AlLi4RbO4 (space group P21/c, No. 14) was studied in ML-r2SCAN meta-GGA, where its estimated E_gap equals 5.07 eV.
Within ML-r2SCAN meta-GGA, melt-quenched amorphous 42.9In2O3-41.4ZnO-15.7ZrO2 (mol%) (remark: a learned potential made the glass) is found to have a static dielectric constant of 16.6.
BaPd5Bi2 (space group Immm) was studied in ML-r2SCAN meta-GGA, where its bulk modulus K equals 84 GPa.
PdSi(0001) surface (space group R-3, No. 148) was studied in ML-RPBE, where its RPBE-calculated adsorption energy E_ads for CO equals -0.38 eV.
Within ML-r2SCAN meta-GGA, Au3Cu on Ga2AsP(001) is found to have an interfacial energy γ of 0.63 J/m^2.
Within ML-HSE06 hybrid DFT, NiRe2O6 (space group C2/m) is found to have a high-frequency dielectric constant of 8.9.
Within ML-r2SCAN+U+rVV10, Mn2Co3O6 (space group Cc) is found to have a bulk modulus K of 163 GPa.
Within ML-r2SCAN+rVV10, 1L bismuth telluride in contact with PtTe is found to have an unrelaxed interfacial cleavage energy of 0.31 J/m^2.
Within ML-r2SCAN meta-GGA, Sn2Bi2S7 (space group C2, No. 5) is found to have a static ε_r of 27.5.
Within ML-r2SCAN meta-GGA, SrCdRb2F6 (space group Fm-3m, No. 225) is found to have an effective mass of electrons of 0.53 mₑ.
Al0.125Ga0.875Sb/AlSb on In0.125Al0.875Sb(001) was studied in ML-HSE06 with spin–orbit coupling (remark: this method failed a lab check), where its valence band lineup (Al0.125Ga0.875Sb measured from AlSb) equals 0.45 eV.
a HfPb gate on a-ZrO2 was studied in ML-r2SCAN meta-GGA (remark: a learned potential made the glass; this method failed a lab check), where its WF_eff equals 3.70 eV.